ML estimates for possibly hypothetical materials.

With ML-HSE, we obtain for As3Pd5 (I-43m, cubic) an estimated VBM–CBM gap of 0.0 eV.
Calculations on AlCdKTe3 (C2/c, monoclinic) with ML-HSE yield an estimated VBM–CBM gap of 2.4 eV.
With ML-HSE, we obtain for In15O64SbTa16 (C2, monoclinic) an estimated VBM–CBM gap of 3.2 eV.
Calculations on As2O7Ra2 (Cmcm, orthorhombic) with ML-HSE yield an estimated VBM–CBM gap of 4.1 eV.
Calculations on F6Hg3O2Zr (P-3m1, trigonal) with ML-evGW0 yield an estimated VBM–CBM gap of 5.3 eV.
Calculations on Sc(O2)(OH)·3H2O (P2_1/m, monoclinic) with ML-HSE yield an estimated VBM–CBM gap of 6.3 eV.
With ML-HSE, we obtain for CrRhRuSe4 (P4mm, tetragonal) an estimated VBM–CBM gap of 0.0 eV.
With ML-HSE, we obtain for Bi7CaNd7O32Se (P1, triclinic) (remark: 4f levels left out) an estimated VBM–CBM gap of 2.3 eV.
With ML-HSE, we obtain for Al3BN4 (Cm, monoclinic) an estimated VBM–CBM gap of 5.2 eV.
With ML-HSE, we obtain for AlInO6Sr3 (R-3c, rhombohedral) an estimated VBM–CBM gap of 4.6 eV.
With ML-G0W0 with spin-orbit coupling, we obtain for Ca3Ge4In2O14 (P321, trigonal) an estimated VBM–CBM gap of 5.5 eV.
With ML-HSE, we obtain for AlF6Fr2 (P-3, trigonal) an estimated VBM–CBM gap of 0.8 eV.
Calculations on Ga2O12PaSr4Ta (P-1, triclinic) with ML-HSE yield an estimated VBM–CBM gap of 5.2 eV.
Calculations on AlF4Gd2Ge2Li2NaO8 (Ibca, orthorhombic) with ML-HSE yield an estimated VBM–CBM gap of 5.9 eV.
Calculations on Rb3As4OBr6F7 (P1) with ML-HSE yield an estimated VBM–CBM gap of 4.6 eV.
With ML-HSE06+D3, we obtain for NaEuI3 (Cmc21) an estimated VBM–CBM gap of 3.3 eV.